A fitted model's guesses for possibly hypothetical materials (not first-principles results)

| compound | space group | functional | lowest plasmon [eV] |
|---|---|---|---|
| Ca2Au6Sn3 | P-62m | ML-r2SCAN | 10.8 |
| Ga11MgAu | C2/m, no. 12 | ML-r2SCAN | 13.6 |
| Zn3Pd12Ta | P4/mmm, no. 123 | ML-r2SCAN | 11.2 |
| BaMgRhGe2 | I-4m2 | ML-r2SCAN | 12.6 |
| PdBaAs4 | Cmcm, no. 63 | ML-r2SCAN | 14.0 |
| PtGaSr6Ba2 | Fm-3m, no. 225 | ML-r2SCAN | 5.9 |
| Au2IrLa | Cmcm, no. 63 | ML-r2SCAN | 11.7 |
| SrIrIn2 | R-3m | ML-r2SCAN | 11.5 |
| Cu6MgCa5 | Immm, no. 71 | ML-r2SCAN | 10.5 |
| Rh2YPt2 | P4/mbm | ML-r2SCAN | 11.3 |
| Fe3AgLa3Si2 | P-62m, no. 189 | ML-r2SCAN | 13.1 |
| PbPd4Hg3Ca4Sr2 | Cm, no. 8 | ML-r2SCAN | 9.5 |